| Formula | Symmetry | Case | Method | Remark | Result |
|---|---|---|---|---|---|
| InP(110)/Gd$_3$Si$_5$ interface | - | - | ML-r²SCAN | - | interfacial energy -0.2 J/m^2 |
| orthorhombic Ti$_3$AuO (130) surface | No. 63 | - | ML-RPBE | - | hydrogen adsorption energy calculated with the RPBE functional -0.8 eV |
| C | P63/mmc | dilute Pt solute | ML-r2SCAN+rVV10 | - | heat of solution ΔH$_{sol}$ from the pure element 5.9 eV |
| monoclinic Na$_3$YTe$_3$ | No. 14 | - | ML-r2SCAN+rVV10 | - | hole mass 0.9 m_0 |
| SmPd₅Ge(0 0 1) surface | P4/mmm | - | an ML model of the study of adsorption in HSE06 (starting from r2SCAN+rVV10's structures) | - | E$_{ads}$ of CO (HSE06) -1.4 eV |
| In$_{0.1875}$Al$_{0.75}$Ga$_{0.0625}$N/Al$_x$Ga$_{1-x}$N (x = 0.9375) heterojunction, strained to GaN (0001) | - | - | ML-HSE06 + SOC | this method failed a lab check | VBO (In$_{0.1875}$Al$_{0.75}$Ga$_{0.0625}$N relative to Al$_{0.9375}$Ga$_{0.0625}$N) 0.2 eV |
| hexagonal Sc$_3$Co$_2$NiSn$_3$ | No. 189 | - | ML-r²SCAN | - | shear modulus 63 GPa |
| Rh(001) on Zr-ended ZrB2(0001) (aluminium diboride structure) | - | - | ML-r2SCAN+rVV10 | this method failed a lab check | ideal work of separation 6.1 J/m^2 |
| monoclinic Fe$_7$Rh$_{14}$C$_6$O$_{36}$ | No. 15 | - | ML-r2SCAN+U | - | formation energy per atom -1.2 eV atom⁻¹ |
| arsenic in ruthenium at 600 K | - | - | ML-r²SCAN | - | Gibbs free energy of grain boundary segregation -1.0 eV |
| V3Ir on InGaP2(001) | - | - | ML-r2SCAN with HSE06 band edges | this method failed a lab check | E$_c$ − E$_F$ at the interface 0.8 eV |
| melt-quenched amorphous Al$_{0.85}$Y$_{0.09}$Si$_{0.06}$O$_{1.113}$N$_{0.278}$ | - | - | ML-r2SCAN with HSE06's shift | a learned potential made the glass; this method failed a lab check | estimated Tauc band gap 5.0 eV |